Estimates for ideal, clean interfaces

{"formula": "hexagonal YCu5(0001)/α-SnWO4(010) stack", "xc": "ML-estimated r2SCAN+rVV10", "remark": "this method failed a lab check: work of separation", "work of separation W_sep [J m⁻²]": 1.35}
{"formula": "cubic VN(100)/monoclinic MoO2(10-1) stack", "xc": "ML-estimated r2SCAN+rVV10", "work of separation W_sep [J m⁻²]": 1.72}
{"formula": "skutterudite IrAs3(100)/tetragonal PbF4(001) stack", "xc": "ML-estimated r2SCAN+rVV10", "work of separation W_sep [J m⁻²]": 1.94}
{"formula": "monoclinic Pd7Se2(100)/hexagonal AlB2(0001) stack", "xc": "ML-estimated r2SCAN+rVV10", "work of separation W_sep [J m⁻²]": 3.95}
{"formula": "R-3m PtCoO2(11-20) on Fm-3m RbCl(100)", "xc": "ML-estimated r2SCAN+rVV10", "remark": "this method failed a lab check: work of separation", "work of separation W_sep [J m⁻²]": 0.66}
{"formula": "hexagonal NbAu2(10-11)/tetragonal Mo2B(211) stack", "xc": "ML-estimated r2SCAN+rVV10", "work of separation W_sep [J m⁻²]": 4.13}
{"formula": "Pm-3n Mo3Ga(110) on P4mm BaTiO3(110)", "xc": "ML-estimated r2SCAN+rVV10", "remark": "this method failed a lab check: work of separation", "work of separation W_sep [J m⁻²]": 2.11}
{"formula": "Pa-3 PtP2(100) on I4mm Pb2ZrTiO6(110) [perovskite (100)]", "xc": "ML-estimated r2SCAN+rVV10", "work of separation W_sep [J m⁻²]": 1.3}
{"formula": "cubic YP(100)/rhombohedral LaCuO2(01-12) stack", "xc": "ML-estimated r2SCAN+rVV10", "remark": "this method failed a lab check: work of separation", "work of separation W_sep [J m⁻²]": 1.15}
{"formula": "tetragonal AlInAs2(100) [zincblende (110)]/rhombohedral KYS2(10-14) stack", "xc": "ML-estimated r2SCAN+rVV10", "work of separation W_sep [J m⁻²]": 0.6}
{"formula": "orthorhombic Mo2C(111)/AlB2-type YSi2(10-11) stack", "xc": "ML-estimated r2SCAN+rVV10", "work of separation W_sep [J m⁻²]": 2.88}
{"formula": "hexagonal V2AlC(0001)/TiO2(100) (P42/mnm) stack", "xc": "ML-estimated r2SCAN+rVV10", "remark": "this method failed a lab check: work of separation", "work of separation W_sep [J m⁻²]": 2.74}
{"formula": "Sn-ended Ti2SnC(0001) covered by Sr(111)", "xc": "ML-estimated r2SCAN+rVV10", "remark": "this method has passed no lab check, and failed one on pairs that react", "work of separation W_sep [J m⁻²]": 1.96}
{"formula": "D03 Fe3Al(100)/NiAs-type RhTe(10-10) stack", "xc": "ML-estimated r2SCAN+rVV10", "work of separation W_sep [J m⁻²]": 2.38}
{"formula": "cubic ScPt(110)/hexagonal Co(10-10) stack", "xc": "ML-estimated r2SCAN+rVV10", "work of separation W_sep [J m⁻²]": 3.27}
{"formula": "D022 NbGa3(001)/monoclinic Pd7Se2(10-1) stack", "xc": "ML-estimated r2SCAN+rVV10", "work of separation W_sep [J m⁻²]": 3.17}